O at the P position in CdP2 (space group P4_32_12) (optimal growth conditions for forming the defect) was studied in ML-r2SCAN with HSE06 band edges (remark: further charges may be stable), where its ΔEf(q = +1) with the Fermi energy at the VBM equals 1.20 eV. Within ML-r2SCAN with HSE06 band edges, Ge at the Al position in alpha-AlAsO4 (optimal growth conditions for forming the defect) (remark: further charges may be stable) is found to have a ΔEf(q = +1) with the Fermi energy at the VBM of -2.86 eV. Within ML-r2SCAN+rVV10 with HSE06 band edges, I on Te's site in CdTe (space group F-43m) (in the growth that favours it most) (remark: further charges may be stable) is found to have a ΔEf(q = +1) with the Fermi energy at the VBM of -0.67 eV. Cr at the Sb position in InSb (space group P6_3mc) (optimal growth conditions for forming the defect) was studied in ML-r2SCAN+rVV10 with HSE06 band edges (remark: further charges may be stable), where its ΔEf(q = +1) with the Fermi energy at the VBM equals 2.12 eV. Within ML-r2SCAN with HSE06 band edges, interstitial H in CuZn2GaS4 (space group I-42m) (in the growth that favours it most) (remark: further charges may be stable) is found to have a ΔEf(q = +1) with the Fermi energy at the VBM of 0.63 eV. F at the O position in CsRbTl2O4 (space group C2/m) (optimal growth conditions for forming the defect) was studied in ML-r2SCAN with HSE06 band edges (remark: further charges may be stable), where its ΔEf(q = +1) with the Fermi energy at the VBM equals -1.16 eV. Ti at the Ta position in TaON (space group C2/m) (optimal growth conditions for forming the defect) was studied in ML-r2SCAN with HSE06 band edges (remark: further charges may be stable), where its ΔEf(q = +1) with the Fermi energy at the VBM equals 1.74 eV. Cl at the Te position in ordered Ba0.5Ca0.5Te2 (space group P4/nbm) (optimal growth conditions for forming the defect) was studied in ML-r2SCAN+rVV10 with HSE06 band edges (remark: further charges may be stable), where its ΔEf(q = +1) with the Fermi energy at the VBM equals 1.70 eV. Within ML-r2SCAN with HSE06 band edges, a Si vacancy in La2Si2O7 (space group P2_1/m) (optimal growth conditions for forming the defect) (remark: further charges may be stable) is found to have a ΔEf(q = +1) with the Fermi energy at the VBM of 2.81 eV. Within ML-r2SCAN+rVV10 with HSE06 band edges, I at the Te position in ordered Cd0.875Zn0.125Te (space group F-43m) (optimal growth conditions for forming the defect) (remark: further charges may be stable) is found to have a ΔEf(q = +1) with the Fermi energy at the VBM of -0.62 eV. Within ML-r2SCAN with HSE06 band edges, Sn at the In position in CuMg2InSe4 (space group I-42m) (optimal growth conditions for forming the defect) (remark: further charges may be stable) is found to have a ΔEf(q = +1) with the Fermi energy at the VBM of -0.59 eV. Si on Al's site in Al4C3 (space group R-3m) (in the growth that favours it most) was studied in ML-r2SCAN with HSE06 band edges (remark: further charges may be stable), where its ΔEf(q = +1) with the Fermi energy at the VBM equals -1.18 eV. Interstitial H in Bi2S6O21 (space group P-1) (in the growth that favours it most) was studied in ML-r2SCAN with HSE06 band edges (remark: further charges may be stable), where its ΔEf(q = +1) with the Fermi energy at the VBM equals -2.06 eV. An In-on-Ca antisite in CaIn4S7 (space group Pmn2_1) (optimal growth conditions for forming the defect) was studied in ML-r2SCAN with HSE06 band edges (remark: further charges may be stable), where its ΔEf(q = +1) with the Fermi energy at the VBM equals -1.38 eV. Within ML-r2SCAN with HSE06 band edges, H at the Ga position in HgGa4P4Se (space group R3m) (optimal growth conditions for forming the defect) (remark: further charges may be stable) is found to have a ΔEf(q = +1) with the Fermi energy at the VBM of 1.19 eV. Within ML-r2SCAN with HSE06 band edges, interstitial H in Y3ScO6 (space group Cmc21) (in the growth that favours it most) (remark: further charges may be stable) is found to have a ΔEf(q = +1) with the Fermi energy at the VBM of -1.74 eV. H in an interstitial position in FrYZnTe3 (space group Cmcm) (optimal growth conditions for forming the defect) was studied in ML-r2SCAN+rVV10 with HSE06 band edges (remark: further charges may be stable), where its ΔEf(q = +1) with the Fermi energy at the VBM equals 1.02 eV. The F self-interstitial in CsGdF4 (space group Pnma) (optimal growth conditions for forming the defect) was studied in ML-r2SCAN with HSE06 band edges (remark: further charges may be stable), where its ΔEf(q = +1) with the Fermi energy at the VBM equals 0.60 eV. Tm at the Sr position in Sr3Al2As4 (space group C2/c) (optimal growth conditions for forming the defect) was studied in ML-r2SCAN with HSE06 band edges (remark: further charges may be stable), where its ΔEf(q = +1) with the Fermi energy at the VBM equals -0.04 eV. Within ML-r2SCAN+rVV10 with HSE06 band edges, the Sb self-interstitial in Al3In3HgSb6P2 (space group Cm) (optimal growth conditions for forming the defect) (remark: further charges may be stable) is found to have a ΔEf(q = +1) with the Fermi energy at the VBM of 2.16 eV. In at the Cd position in Ag4CdSi2S7 (space group Cc) (optimal growth conditions for forming the defect) was studied in ML-r2SCAN with HSE06 band edges (remark: further charges may be stable), where its ΔEf(q = +1) with the Fermi energy at the VBM equals -0.79 eV. H in an interstitial position in Sr5Ga6O14 (space group P2_1/c) (optimal growth conditions for forming the defect) was studied in ML-r2SCAN with HSE06 band edges (remark: further charges may be stable), where its ΔEf(q = +1) with the Fermi energy at the VBM equals -2.06 eV. Co at the Sc position in CaSc2S4 (space group Pnma) (optimal growth conditions for forming the defect) was studied in ML-r2SCAN with HSE06 band edges (remark: further charges may be stable), where its ΔEf(q = +1) with the Fermi energy at the VBM equals 1.06 eV. Zr at the Ca position in BaCa2F6 (space group I4/mmm) (optimal growth conditions for forming the defect) was studied in ML-r2SCAN with HSE06 band edges (remark: further charges may be stable), where its ΔEf(q = +1) with the Fermi energy at the VBM equals -4.83 eV. Within ML-r2SCAN+rVV10 with HSE06 band edges, O at the Te position in SiSeTe (space group P2_1/c) (optimal growth conditions for forming the defect) (remark: further charges may be stable) is found to have a ΔEf(q = +1) with the Fermi energy at the VBM of 1.52 eV. Within ML-r2SCAN with HSE06 band edges, Y at the Sn position in Cu2CdSnSe3S (space group Cm) (optimal growth conditions for forming the defect) (remark: further charges may be stable) is found to have a ΔEf(q = +1) with the Fermi energy at the VBM of 2.45 eV. Within ML-r2SCAN with HSE06 band edges, Sb at the Ge position in GeO2 (space group Pbcn) (optimal growth conditions for forming the defect) (remark: further charges may be stable) is found to have a ΔEf(q = +1) with the Fermi energy at the VBM of -2.40 eV. S at the F position in ZrF4 (space group P2_1/c) (optimal growth conditions for forming the defect) was studied in ML-r2SCAN with HSE06 band edges (remark: further charges may be stable), where its ΔEf(q = +1) with the Fermi energy at the VBM equals -1.16 eV. P vacancy in Na3Ca3GaP4 (space group I-42m) (in the growth that favours it most) was studied in ML-r2SCAN with HSE06 band edges (remark: further charges may be stable), where its ΔEf(q = +1) with the Fermi energy at the VBM equals 0.40 eV. Within ML-r2SCAN with HSE06 band edges, Si at the Al position in AgZnAlF6 (space group P-31c) (optimal growth conditions for forming the defect) (remark: further charges may be stable) is found to have a ΔEf(q = +1) with the Fermi energy at the VBM of -0.63 eV. Within ML-r2SCAN with HSE06 band edges, a Bi-on-Zn antisite in ZnBi2O4 (space group Fd-3m) (optimal growth conditions for forming the defect) (remark: further charges may be stable) is found to have a ΔEf(q = +1) with the Fermi energy at the VBM of -1.13 eV. Se at the As position in RhAs2 (space group P2_1/c) (optimal growth conditions for forming the defect) was studied in ML-r2SCAN with HSE06 band edges (remark: further charges may be stable), where its ΔEf(q = +1) with the Fermi energy at the VBM equals 0.01 eV.